Surrogate-model predictions for real and hypothetical materials:

ML-r2SCAN shifted to the HSE06 gap gives K7Rb14Au15O6 in P1 a Δn at 589 nm of 0.196.
ML-r²SCAN gives In₂S₈Zn₅ in I4̄m2 an Eg (r2SCAN, no SOC) of 1.96 eV.
ML-r²SCAN predicts that CrMn₂NZn in P4/mmm has an Im ε_inter at ħω = 2 eV of 17.8.
ML-r²SCAN predicts that CoNiSc₂ in P4/mmm has an elastic stiffness constant C13 of 66 GPa.
ML-r²SCAN gives As₄FeRh₃Y₂ in P4̄m2 a lowest volume plasmon energy Ep of 18.4 eV.
ML-r2SCAN+rVV10 predicts that CsLiTe₅ in Cm has an E(VB) − E(VB−1) of 0.781 eV.
ML-r2SCAN+rVV10 gives C₁₃H₇CdNO₅ in P1̄ an estimated direct-gap volume deformation potential aV of 1.29 eV.
ML-HSE06 + SOC gives Zn0.6875Cd0.3125Se/Zn0.8125Cd0.1875Se on Zn0.0625Cd0.9375S(110) an estimated Eg(Zn₀.₆₈₇₅Cd₀.₃₁₂₅Se) of 1.86 eV.